At the ML-r²SCAN+rVV10 with HSE06 band edges level, Sr on K's site in KInSe2 (R-3m) (remark: further charges may be stable) shows an E(−1/0) - E_VBM of 2.08 eV.

At the ML-r²SCAN+rVV10 with HSE06 band edges level, nickel incorporated on the tungsten sublattice (Ni_W) in MoWSe4 (Cmm2) (remark: further charges may be stable) shows an E(−1/0) - E_VBM of 0.64 eV.

At the ML-r²SCAN+rVV10 with HSE06 band edges level, aluminum incorporated on the germanium sublattice (Al_Ge) in Ge8O7S (P-1) (remark: further charges may be stable) shows an E(−1/0) - E_VBM of 1.34 eV.

At the ML-DFT-HSE06 level, arsenic incorporated on the tellurium sublattice (As_Te) in silver tellurite (P2_1/c) (remark: further charges may be stable) shows an E(−1/0) - E_VBM of 0.73 eV.

According to ML-r²SCAN with HSE06 band edges, chromium incorporated on the oxygen sublattice (Cr_O) in YScO4 (Cm) (remark: further charges may be stable) has an E(−1/0) - E_VBM of 3.54 eV.

According to ML-DFT-HSE06, an arsenic interstitial (As_i) in chalcopyrite magnesium germanium arsenide (remark: further charges may be stable) has an E(−1/0) - E_VBM of 0.93 eV.

At the ML-DFT-HSE06 level, silver incorporated on the scandium sublattice (Ag_Sc) in scandium(III) selenide (C2/m) (remark: further charges may be stable) shows an E(−1/0) - E_VBM of 0.15 eV.

At the ML-r²SCAN with HSE06 band edges level, beryllium incorporated on the cadmium sublattice (Be_Cd) in CdCaSe2 (P6_3/mmc) (remark: further charges may be stable) shows an E(−1/0) - E_VBM of 2.37 eV.

At the ML-DFT-HSE06 level, nickel incorporated on the zinc sublattice (Ni_Zn) in In2ZnTeSe3 (P1) (remark: further charges may be stable) shows an E(−1/0) - E_VBM of 1.36 eV.

According to ML-DFT-HSE06, magnesium incorporated on the aluminum sublattice (Mg_Al) in aluminum nitride (P4_2/mnm) (remark: further charges may be stable) has an E(−1/0) - E_VBM of 0.77 eV.

At the ML-r²SCAN with HSE06 band edges level, nitrogen incorporated on the oxygen sublattice (N_O) in scandium vanadate (I4_1/amd) (remark: further charges may be stable) shows an E(−1/0) - E_VBM of 2.01 eV.

At the ML-r²SCAN with HSE06 band edges level, carbon incorporated on the bismuth sublattice (C_Bi) in Bi2Si3O9 (P6_3/m) (remark: further charges may be stable) shows an E(−1/0) - E_VBM of 2.54 eV.

According to ML-DFT-HSE06, zirconium incorporated on the holmium sublattice (Zr_Ho) in Li6HoB3O9 (P2_1/c) (remark: further charges may be stable; 4f levels left out) has an E(−1/0) - E_VBM of 6.12 eV.

According to ML-r²SCAN+rVV10 with HSE06 band edges, N on Se's site in CdPbTeSe3 (P21/m) (remark: further charges may be stable) has an E(−1/0) - E_VBM of 0.00 eV.

According to ML-r²SCAN with HSE06 band edges, niobium incorporated on the silicon sublattice (Nb_Si) in MgCu2SiSe2S2 (Fmm2) (remark: further charges may be stable) has an E(−1/0) - E_VBM of 1.90 eV.

According to ML-DFT-HSE06, copper incorporated on the zinc sublattice (Cu_Zn) in zinc germanium phosphide (I-42d) (remark: further charges may be stable) has an E(−1/0) - E_VBM of 0.21 eV.

At the ML-r²SCAN+rVV10 with HSE06 band edges level, a tantalum monovacancy (V_Ta) in tantalum oxyphosphate (P4/n) (remark: further charges may be stable) shows an E(−1/0) - E_VBM of 2.00 eV.

According to ML-r²SCAN+rVV10 with HSE06 band edges, P on S's site in Sr3Si2GeS10 (Cm) (remark: further charges may be stable) has an E(−1/0) - E_VBM of 1.49 eV.

At the ML-r²SCAN with HSE06 band edges level, aluminum incorporated on the carbon sublattice (Al_C) in SrCdC2O6 (R-3) (remark: further charges may be stable) shows an E(−1/0) - E_VBM of 2.04 eV.

According to ML-DFT-HSE06, aluminum incorporated on the germanium sublattice (Al_Ge) in GeTe2O6 (P2_1/c) (remark: further charges may be stable) has an E(−1/0) - E_VBM of 0.76 eV.

According to ML-r²SCAN with HSE06 band edges, C on O's site in Ge(SeO3)2 (Pa-3) (remark: further charges may be stable) has an E(−1/0) - E_VBM of 3.83 eV.

According to ML-DFT-HSE06, a phosphorus monovacancy (V_P) in ThMgAsP (I2_12_12_1) (remark: further charges may be stable) has an E(−1/0) - E_VBM of 1.34 eV.

At the ML-DFT-HSE06 level, cobalt incorporated on the rubidium sublattice (Co_Rb) in Er2Rb3SbS6 (C2/m) (remark: further charges may be stable; 4f levels left out) shows an E(−1/0) - E_VBM of 2.03 eV.

At the ML-r²SCAN+rVV10 with HSE06 band edges level, a silver-on-uranium antisite defect (Ag_U) in Au5Ag5Tl2US8 (C2/m) (remark: further charges may be stable) shows an E(−1/0) - E_VBM of 0.38 eV.